Surrogate-model predictions for known or invented materials:

ML-DFT-r2SCAN run on Ca6Cu28Ge3Ir6 (space group I4/mmm, no. 139) finished: lowest Drude plasma frequency = 2.46 eV
ML-DFT-r2SCAN run on Ti-Rh-In compound Ti2RhIn (space group P6_3/mmc, no. 194) finished: imaginary part of the interband dielectric function at 5 eV = 9.9
ML-r2SCAN+U run on βII-CoLi2SiO4 finished: phonon free energy at 600 K = -2 meV per atom
ML-r2SCAN+rVV10 run on melt-quenched amorphous Hf36C22N15H27 (at.%, ρ = 1.851 g/cm³) (remark: a learned potential made the glass; the potential biases the coordination) finished: ⟨CN⟩ = 4.8
ML-DFT-r2SCAN run on ThWO7Si (space group P2_1/c, no. 14) finished: ωLO,max at Γ = 1131 1/cm
ML-DFT-r2SCAN run on V-Al-Bi compound V6AlBi2 (space group P-62m, no. 189) finished: θD = 303 K
ML-r2SCAN+rVV10 run on Sr-In-Sn compound SrIn3Sn3 (space group P6_3/m, no. 176) finished: SOC-corrected cohesive energy = 2.89 eV/atom
ML-DFT-r2SCAN run on CoCr2LiNa2S6 (space group C2/m, no. 12) finished: integrated IR intensity (strongest peak) = 770 km/mol
ML-DFT-r2SCAN run on Bi8GaTi3La4S (space group C2/m, no. 12) finished: perceptual lightness L* = 75.6
ML-DFT-r2SCAN run on Ca-Mg-Al compound Ca4Mg3Al (space group P4/mmm, no. 123) finished: imaginary part of the interband dielectric function at 0.75 eV = 19.0
ML-DFT-r2SCAN run on InCa2O3F (space group P4/nmm, no. 129) finished: binding energy of the electron polaron = 141 meV
ML-DFT-r2SCAN run on Cs2Cl2Po (space group C2/c, no. 15) finished: electronic band gap at the r2SCAN level without SOC = 2.24 eV
ML-DFT-r2SCAN run on Ba9Mg2Ge4Au6 (space group C2/m) finished: transverse contraction ratio = 0.314
ML-r2SCAN+rVV10 run on Pd-Co compound PdCo5 (space group P2/m, no. 10) finished: max. atomic moment = 2.11 μ_B
ML-r2SCAN+rVV10 and r2SCAN run on sodium tin antimonide Na8SnSb4 (space group Fd-3m, no. 227) finished: maximum polar LO phonon wavenumber = 196 1/cm
ML-r2SCAN+rVV10 run on Sb3Br2O4F15 (space group Pbcn) finished: total magnetic moment per atom = 0.000 μ_B/atom